| crystal | space group | case | method | remark | result |
|---|---|---|---|---|---|
| Sb | Fm-3m | dilute Rh impurity | ML-r2SCAN | - | heat of solution ΔH<sub>sol</sub> from the pure element -0.53 eV |
| KNb<sub>0.75</sub>Ta<sub>0.25</sub>O<sub>3</sub>/Sr<sub>0.5</sub>Ba<sub>0.5</sub>ZrO<sub>3</sub> on Na<sub>0.5</sub>Ag<sub>0.5</sub>NbO<sub>3</sub>(001) | - | - | an ML model of a dielectric-dependent hybrid+SOC | this method failed a lab check | CBM of the second layer relative to the first layer 2.23 eV |
| Ag<sub>2</sub>CdSnS<sub>4</sub> | Pmn2<sub>1</sub> | - | ML-r2SCAN | without LO-TO splitting | highest optical phonon frequency at Γ 348 1/cm |
| Ir<sub>3</sub>Mo on amorphous hafnium oxide | - | - | ML-r2SCAN | a learned potential made the glass | work per unit area to separate the interface without relaxation 2.35 J/m^2 |
| Cd(NH<sub>3</sub>)<sub>4</sub>C<sub>2</sub>O<sub>4</sub> | P-1 | - | ML-r²SCAN+rVV10 | - | effective hole mass 6.5 m₀ |
| Sc<sub>6</sub>Zn<sub>3</sub>Ga<sub>6</sub>Co<sub>3</sub>Ag (114) | I-4m2 | - | ML-r2SCAN | - | γ<sub>surf</sub> 1.51 J/m^2 |
| Pb-terminated lead titanate (100) with a rhenium (0001) overlayer | - | - | ML-r²SCAN+rVV10 with HSE06 band edges | - | electron barrier height 0.89 eV |
| Sr3SnO | I212121 | Sr and Sn on each other's sites, charge: 0 | ML-r²SCAN+rVV10 | - | energy cost of swapping two nearby atoms 6.87 eV |